Estimated by a model fitted to DFT

{"compound": "4H-SiC", "system": "nearest-neighbor O_Si–S_C pair", "method": "ML-HSE", "remark": "shallow levels aren't counted", "ε(0/+1) − Ev [eV]": 1.77}
{"compound": "α-Al2O3", "space_group": "R-3c", "system": "Be on Al's site next to C on O's site", "method": "estimated HSE", "association energy (isolated defects minus complex) for (Be_Al–C_O)[+5] formed from Be_Al[−1] + C_O[+6] [eV]": 4.5}
{"compound": "monoclinic HfO2", "space_group": "P21/c, No. 14", "system": "nearest-neighbor Cd_Hf–Na_Hf pair", "method": "ML-estimated HSE", "remark": "shallow levels aren't counted", "ε(−5/−3) − Ev [eV]": 2.42}
{"compound": "wurtzite GaN", "space_group": "P63mc", "system": "Li on Ga's site next to Se on N's site", "method": "ML-predicted HSE", "association energy (isolated defects minus complex) for (Li_Ga–Se_N)[0] formed from Li_Ga[−1] + Se_N[+1] [eV]": 1.43}
{"compound": "monoclinic ZrO2", "space_group": "P21/c, No. 14", "system": "vanadium diffusing interstitially, +5 charge state", "method": "estimated r²SCAN", "migration barrier [eV]": 2.01}